Rough figures, taken from calculations and perturbed at random.

The average segregation energy per defect obtained with approximate r2SCAN (VASP, on a learned potential's structure, cutoff ev: 450, mesh ang: 32) for a Σ5 twist (100) grain boundary in Cu with S in hole 3 and its tight atom taken out is -1.35 eV.
In the case of a $\mathrm{Zr_{Hf}}$-$\mathrm{V_{Hf}}$ pair in monoclinic HfO$_2$ (P2$_1$/c, monoclinic), the metastable (-2/-3) level's depth below the conduction band minimum from approximate HSE06 hybrid DFT is about 2.84 eV.
Within the approximate r2SCAN meta-GGA approximation, the energy to move the dopant from the silicon interior to the Si$_{0.5}$Ge$_{0.5}$ interior for Se incorporated on Ge or Si sites at the boundary between the Si$_{0.5}$Ge$_{0.5}$ layer and the underlying Si(001) (1.69×10¹⁴/cm²) (remark: the alloy is an ordered stand-in) takes the value -0.03 eV.
Note that the approximate r2SCAN+rVV10 with HSE06 band edges valence band offset of the film with respect to the substrate for ZrO$_2$ (001) (P4$_2$/nmc) on a MgGeP$_2$ (001) (I$\bar{4}$2d) substrate is -3.4 eV.
Estimated E$_m$ along [0 1 0] for migration of the hafnium interstitial in θ-Al$_2$O$_3$ (net charge +4) (remark: The lowest form distorts the whole of the smaller supercell, so paths through it had only the larger one's lighter search; In r2SCAN a form with the displaced host atom further from the guest, or the host further rearranged, lies up to 0.3 eV below the lowest compact form) (approximate HSE06 hybrid DFT): about 1.9 eV.
The approximate r2SCAN+rVV10 value of the separation work for NiAl (110) (Pm$\bar{3}$m)/Cu (110) (Fm$\bar{3}$m) is about 3.28 J m⁻².
The (+1/0) level's depth below the conduction band minimum for a $\mathrm{N_{O}}$-$\mathrm{V_{O}}$ pair in sinoite (Si$_2$N$_2$O), according to approximate HSE06 hybrid DFT, is 4.67 eV.
Approximate r2SCAN meta-GGA | antimony in platinum at 900 K | solute segregation energy at the strongest trapping site | -1.0 eV
Note that the approximate r2SCAN (VASP, relaxed) change in electron barrier height (ΔΦ$_B$,n) for the C_Si defect coordinated to 1 Ti and 4 Si at site 2 in plane 1 of Si/a-Ti$_{0.33}$Si$_{0.67}$ junction sample 3 is about 0.11 eV.
For Pt migration by the vacancy mechanism in Rh (Fm-3m, fcc, on Rh's site, paired with a vacancy of Rh), the approximate r2SCAN meta-GGA max. E$_{TS}$ over solute jumps is about 1.47 eV.
For a Li (100) (Im$\bar{3}$m)/TiO$_2$ (100) (P4$_2$/mnm) stack (remark: this method failed a lab check: a barrier's change between two metals on one substrate), approximate r2SCAN+rVV10 with HSE06 band edges gives the n-type Schottky barrier height as 0.63 eV.
Property: metastable (0/-1) level's depth below the conduction band minimum; system: a $\mathrm{As_{Si}}$-$\mathrm{H_{i}}$ pair in quartz (SiO$_2$) (P3$_2$21, trigonal); approximate HSE06 hybrid DFT value: 0.9 eV.
The short answer is that the approximate HSE06 hybrid DFT relative energy (In site in bulk-like In$_{0.5}$Al$_{0.5}$As vs. main interface site) for Si incorporated on Al or In sites at the In$_{0.5}$Al$_{0.5}$As/InP(001) heterojunction interface (1.43×10¹⁴/cm²) is 0.24 eV.
